Hf₃Zr gate electrode on amorphous Al₂O₃ / ML-r2SCAN meta-GGA (remark: a learned potential made the glass) / unrelaxed work of separation 3.83 J/m²
crystalline Nb3AlN4 on amorphous Al2O3 with 7 O/nm² between them / ML-r2SCAN meta-GGA (remark: a learned potential made the glass) / unrelaxed work of separation 4.12 J/m²